Properties predicted by machine learning for materials that may not exist:

[ML-HSE06 + SOC] interface of Si₁₋ₓGeₓ (x = 0.5) with Si₁₋ₓGeₓ (x = 0.28125) on a (001) GaAs₀.₅Sb₀.₅ substrate (remark: this method failed a lab check): E_c(Si₀.₇₁₈₇₅Ge₀.₂₈₁₂₅) - E_c(Si₀.₅Ge₀.₅) = -0.14 eV
[ML-r2SCAN+rVV10] V₂AlC(0001)/ThOTe(001) stack (remark: this method failed a lab check): work of separation W_sep = 1.87 J m-2
[ML-HSE06] BaSr₂GaO₄Cl(112) surface [I4/mcm, #140], from the bulk band edges: ionisation energy = 5.03 eV
[ML-r2SCAN with HSE06's shift] amorphous 27.4La₂O₃-49.7ZrO₂-22.9SiO₂ (mol%) (remark: a learned potential made the glass; this method failed a lab check): predicted E_g (Tauc) = 5.41 eV
[ML-HSE06 + SOC] interface of HgₓMg₁₋ₓSe (x = 0.5625) with InₓGa₁₋ₓAs (x = 0.8125) on a (110) GaSb substrate (remark: this method failed a lab check): E_c(In₀.₈₁₂₅Ga₀.₁₈₇₅As) - E_c(Hg₀.₅₆₂₅Mg₀.₄₃₇₅Se) = -0.21 eV
[ML-r2SCAN] Ba₇V₁₆PbO₄₈ [Pmc2₁, #26], barium–vanadium anti-site defect pair, charge: 0: swap energy ΔE_swap for two nearby atoms = 3.93 eV
[ML-r2SCAN] Sc12Fe6Zn [Im-3]: predicted band gap = 0.00 eV
[ML-r2SCAN] Na₆LiScAl₂Sn₂O₁₂ [C2/m, #12]: bulk modulus K = 115 GPa
[ML-r2SCAN] Zn₉TeSe₁₂S₂ [Fmm2, #42]: formation energy = -0.62 eV per atom
[an ML model of a learned potential] a-Si₀.₆₈Sc₀.₃₂O₁.₃₈₄N₀.₃₀₄: density = 2.81 g/cm³
[ML-r2SCAN+U] CoGaO3 [P21/c], Co and Ga on each other's sites, charge: 0: swap energy ΔE_swap for two nearby atoms = 0.50 eV
[an ML model of a dielectric-dependent hybrid + SOC] interface of β-AlInₓGa₁₋ₓO₃ (x = 0.5) with β-(AlₓGa₁₋ₓ)₂O₃ (x = 0.375) on a (010) β-Al₁.₅Ga₀.₅O₃ substrate (remark: this method failed a lab check): E_c(β-Al₀.₇₅Ga₁.₂₅O₃) - E_c(β-AlIn₀.₅Ga₀.₅O₃) = 0.95 eV
[ML-r2SCAN and r2SCAN+rVV10] Cu₂ZnSiSe₂S₂ [Pc, #7]: optical dielectric constant = 7.22
[ML-HSE06] Sr2GdIrO6 [P21/c]: predicted band gap = 0.96 eV
[ML-r2SCAN] YSb on O-terminated diamond(001): interfacial energy = -3.98 J m-2
[ML-HSE06] FePtP4 [P2/m]: predicted band gap = 0.23 eV
[an ML model of a dielectric-dependent hybrid + SOC] interface of β-(AlₓGa₁₋ₓ)₂O₃ (x = 0.375) with β-(AlₓGa₁₋ₓ)₂O₃ (x = 0.75) on a (001) β-Al₁.₅In₀.₅O₃ substrate (remark: this method failed a lab check): E_v(β-Al₀.₇₅Ga₁.₂₅O₃) - E_v(β-Al₁.₅Ga₀.₅O₃) = 0.24 eV
[ML-r2SCAN+rVV10] Rb₂PbCl₆(111)/InP(110) stack (remark: this method failed a lab check): work of separation W_sep = 0.82 J m-2
[ML-DD-RSH-CAM] CdHgS2 [F-43m], S vacancy (remark: further charges may be stable): donor level (+1/0) above E_v = 1.26 eV
[ML-r2SCAN] SrTiO₃ (strontium titanium oxide) [Pm3̄m, #221], (100) face, from the bulk band edges: ionisation energy = 5.34 eV
[ML-r2SCAN] CaTc₁₂C₆ [R3̄m, #166]: formation energy = 0.00 eV per atom
[ML-HSE06] ordered Al₀.₂Ga₀.₈As₀.₈P₀.₂ [R3m, #160]: predicted band gap = 1.75 eV
[ML-r2SCAN with HSE06's shift] a-Sb₂₀Se₅₉Sr₂₁ (remark: a learned potential made the glass; this method failed a lab check): predicted E_g (Tauc) = 1.70 eV
[ML-r2SCAN] Pd₂Rh₃Ga₉(110) surface [Cmcm, #63]: electron work function = 4.50 eV
[ML-RPBE] VSi₆Mo₄Pd₆(001) surface [P4̄m2, #115]: *OH adsorption energy ΔE from RPBE = 0.14 eV
[ML-r2SCAN with hybrid band edges] Ho₀.₉Ca₀.₁Se₁.₄₅/4H-SiC interface (remark: a learned potential made the glass; this method failed a lab check; 4f levels left out): CBO (Ho₀.₉Ca₀.₁Se₁.₄₅ relative to 4H-SiC) = -0.05 eV
[ML-r2SCAN] SO (sulphur monoxide) [P4₂/m, #84]: static dielectric constant κ = 4.49
[ML-r2SCAN] NbMn(011̄2) surface [R3̄m, #166]: specific surface energy = 2.38 J m-2
[ML-r2SCAN] Ra5Hf3N8 [R-3m]: formation energy = -1.10 eV per atom
[ML-HSE06 + SOC] interface of In₀.₃₁₂₅Ga₀.₆₈₇₅As₀.₂₅P₀.₇₅ with Si₁₋ₓGeₓ (x = 0.03125) on a (001) GaAs substrate (remark: this method failed a lab check): E_v(In₀.₃₁₂₅Ga₀.₆₈₇₅As₀.₂₅P₀.₇₅) - E_v(Si₀.₉₆₈₇₅Ge₀.₀₃₁₂₅) = -0.17 eV
[ML-r2SCAN] Er₃CSe₂ [P3̄m1, #164]: bulk resistivity at room temperature = 28.8 uOhm cm
[ML-HSE06] RbAlNb(PO₄)₃ [R3c, #161]: predicted band gap = 4.65 eV